ML-r2SCAN+rVV10 predicts that Hf2AlGaAg2Te8 in I-4 (remark: without LO-TO splitting) has an ω_max(Γ) of 290 cm^-1.
ML-r2SCAN+rVV10 predicts that ReCl4 in Pbca (remark: without LO-TO splitting) has an ω_max(Γ) of 409 cm^-1.
ML-DFT-r2SCAN gives wurtzite-derived Zn3MoN4 (remark: without LO-TO splitting) an ω_max(Γ) of 860 cm^-1.
ML-DFT-r2SCAN gives silver manganese indium sulfide (AgMn2InS4) in I-42m, no. 121 (remark: without LO-TO splitting) an ω_max(Γ) of 317 cm^-1.